Machine-learning estimates, not calculations

* P-3m1 Sb2Te (0001)/P4_2/mnm TaO2 (100): ML-estimated r²SCAN+rVV10 work of separation 0.3 J/m²
* Ce (111) coating on C49-type HfSi2 (101): ML-estimated r²SCAN+rVV10 (remark: this method has passed no lab check, and failed one on pairs that react) work of separation 2.9 J/m²
* R-3m BaNiF6 (11-20)/P4_2/mnm MgH2 (100): ML-estimated r²SCAN+rVV10 work of separation 1.2 J/m²
* I4/mmm In (101)/R3m InSe (0001): ML-estimated r²SCAN+rVV10 (remark: this method failed a lab check: work of separation) work of separation 0.3 J/m²
* P6/mmm NbB2 (0001)/I4/mmm Mn2Au (110): ML-estimated r²SCAN+rVV10 work of separation 3.8 J/m²
* R3c BiFeO3 (11-20)/F-43m BP (110): ML-estimated r²SCAN+rVV10 work of separation 2.3 J/m²
* Pm-3m LaCd (110)/Fm-3m Rb2Se (110): ML-estimated r²SCAN+rVV10 (remark: this method failed a lab check: work of separation) work of separation 0.9 J/m²
* I4/mmm MoSi2 (001)/Pnma TiSi (001): ML-estimated r²SCAN+rVV10 work of separation 2.9 J/m²
* P63/mmc La(0001) on P42/nmc Nb4O5(201): ML-estimated r²SCAN+rVV10 work of separation 2 J/m²
* Pm-3m ScPt (111)/Pm-3m NiAl (110): ML-estimated r²SCAN+rVV10 work of separation 3 J/m²
* Pm-3m HoHg (110)/I4_1/amd MoB (001): ML-estimated r²SCAN+rVV10 work of separation 2.9 J/m²
* C2/m TiO(20-1) on Pnma YCuS2(100): ML-estimated r²SCAN+rVV10 (remark: this method failed a lab check: work of separation) work of separation 1.1 J/m²
* P-6m2 WC(11-20) on P3221 SiO2(10-11): ML-estimated r²SCAN+rVV10 (remark: this method failed a lab check: work of separation) work of separation 2.7 J/m²
* R-3m CsICl2 (11-20)/P6_3/mmc Li3P (10-10): ML-estimated r²SCAN+rVV10 work of separation 0.8 J/m²
* R-3m B13C2 (01-12)/I4/mmm In (101): ML-estimated r²SCAN+rVV10 work of separation 2.2 J/m²
* I4/mmm Pt2Si (112)/F-43m ZnS (100): ML-estimated r²SCAN+rVV10 (remark: this method failed a lab check: work of separation) work of separation 1.2 J/m²
* P-6m2 MoC (10-10)/P4_2/mnm TiO2 (110): ML-estimated r²SCAN+rVV10 (remark: this method failed a lab check: work of separation) work of separation 0.9 J/m²
* Fm-3m Pd(111) on Pnma Pt3Ge2(001): ML-estimated r²SCAN+rVV10 work of separation 2.8 J/m²
* Cmcm BaPd (010)/I4_1md NbP (101): ML-estimated r²SCAN+rVV10 work of separation 2 J/m²
* C2/m Nb6C5 (021)/P6_3/mmc MnSb (10-11): ML-estimated r²SCAN+rVV10 work of separation 2.6 J/m²
* Ce (111) coating on C (111) (diamond type): ML-estimated r²SCAN+rVV10 (remark: this method failed its lab check) work of separation 2.2 J/m²
* I4/m Ti4O5 (101)/P6_3/mmc CuS (0001): ML-estimated r²SCAN+rVV10 work of separation 4.1 J/m²
* Fddd TiSi2 (010)/P-3m1 SrMg2As2 (10-11): ML-estimated r²SCAN+rVV10 (remark: this method failed a lab check: work of separation) work of separation 1.1 J/m²
* Fd-3m LaRu2 (100)/P4/mmm FePt (001): ML-estimated r²SCAN+rVV10 work of separation 4.2 J/m²